Surrogate-model predictions

At the ML-r2SCAN+rVV10 level, Pnma Ni3B(010) on Im-3m V(100) shows an interface separation energy of 5.42 J/m^2.
According to ML-r2SCAN+rVV10, ScGe(111) grown on 4H SiC(11-20) (remark: this method failed a lab check: work of separation) has an interface separation energy of 2.23 J/m^2.
According to ML-r2SCAN+rVV10, Ni3Si(111) grown on Li3As(0001) (remark: this method failed a lab check: work of separation) has an interface separation energy of 1.31 J/m^2.
According to ML-r2SCAN+rVV10, Nb5Te4(100) grown on FeGa3(101) (remark: this method failed a lab check: work of separation) has an interface separation energy of 1.29 J/m^2.
At the ML-r2SCAN+rVV10 level, cubic GaN(111)B grown on 4H SiC(0001)B shows an interface separation energy of 4.02 J/m^2.
According to ML-r2SCAN+rVV10, NbAu2(11-20) grown on ZrGeTe4(010) (remark: this method failed a lab check: work of separation) has an interface separation energy of 1.16 J/m^2.
According to ML-r2SCAN+rVV10, trigonal GeO2(10-10) grown on AlP(110) has an interface separation energy of 2.06 J/m^2.
According to ML-r2SCAN+rVV10, VIr3(110) grown on CuGaS2(101) (remark: this method failed a lab check: work of separation) has an interface separation energy of 2.33 J/m^2.